Estimates, from a fitted model

# ML-estimated transverse velocity [km/sec]; ML-estimated shear modulus [GPa]; ML-estimated θ_D [kelvin]; ML-estimated highest phonon frequency [meV]; ML-estimated thermal conductivity λ [W/(m K)]
P63/mmc Dy0.2Ho0.8 = 1.8 25.8 183 16.3 8.9